Output of a DFT surrogate for materials that may not exist (not simulated directly)

## amorphous Si90B7W3 oxynitride with 74% N
ML-r²SCAN+rVV10 results
remark: a learned potential made the glass
Young's modulus of elasticity: 209 GPa